Within ML-r2SCAN, a (001)-oriented surface of tetragonal Sc3Cu2Al (space group P4/mmm, #123) is found to have a surface energy γ of 1.60 J m-2. Within ML-r2SCAN+rVV10, orthorhombic CsCo2Se3 (space group Cmcm, #63) is found to have a G-modulus of 10.9 GPa. Within ML-r2SCAN, monoclinic Li2Ga2SiS6 (space group Cc, #9) (remark: without LO-TO splitting) is found to have a top zone-centre optical mode of 549 cm⁻¹. A substitutional Nd impurity at the Na site in trigonal Na14Cd2O9 (space group P-3, #147) was studied in ML-r2SCAN with HSE06 band edges (remark: further charges may be stable; 4f levels left out), where its E(0/+) - E_VBM equals 2.87 eV. Within ML-HSE06, C14Li11ErN2O11 (space group Pna21) (remark: 4f levels left out) is found to have a predicted VBM–CBM gap of 3.99 eV. orthorhombic In4Te3(010) covered by delafossite CuCrO2(01-12) was studied in ML-r2SCAN+rVV10 (remark: this method failed a lab check), where its interface separation energy equals 0.41 J m-2. Within ML-r2SCAN, a (11-21)-oriented surface of hexagonal CaPt2Fe (space group P6222, #180) is found to have a surface energy γ of 1.34 J m-2. Ho3Nb2AlMo2C6 (space group Cm) was studied in ML-r2SCAN, where its bulk modulus B_0 equals 179 GPa.